Within ML-r2SCAN+rVV10, amorphous Te-Se-Zr (14 at.% Se and 5 at.% Zr, balance Te) (remark: a learned potential made the glass) is found to have a volumetric mass density of 5.53 g/cm³.

amorphous SiLuHfZrON (19.6 at.% Si, 14.1 at.% Lu, 3.9 at.% Hf, 1.6 at.% Zr, 39.5 at.% O and 21.3 at.% N) was studied in ML-r2SCAN+rVV10 (remark: a learned potential made the glass), where its volumetric mass density equals 6.10 g/cm³.

amorphous hafnium barium aluminum oxide (Hf0.51Ba0.32Al0.17O1.595) was studied in ML-r2SCAN+rVV10 (remark: a learned potential made the glass), where its volumetric mass density equals 6.86 g/cm³.

Within ML-r2SCAN+rVV10, amorphous silicon tin indium oxide (Si0.35Sn0.34In0.31O1.845) (remark: a learned potential made the glass) is found to have a volumetric mass density of 5.16 g/cm³.

Within ML-r2SCAN+rVV10, amorphous zirconium aluminum tantalum oxide (Zr0.43Al0.31Ta0.26O1.975) (remark: a learned potential made the glass) is found to have a volumetric mass density of 5.74 g/cm³.

amorphous zirconium yttrium oxide (Zr0.65Y0.35O1.825) was studied in ML-r2SCAN+rVV10 (remark: a learned potential made the glass), where its volumetric mass density equals 5.41 g/cm³.

amorphous Sn53As31Ni16 oxide was studied in ML-r2SCAN+rVV10 (remark: a learned potential made the glass), where its volumetric mass density equals 5.69 g/cm³.

amorphous Co-Ba-Ti (20 at.% Ba and 5 at.% Ti, balance Co) was studied in ML-r²SCAN (remark: a learned potential made the glass), where its volumetric mass density equals 6.56 g/cm³.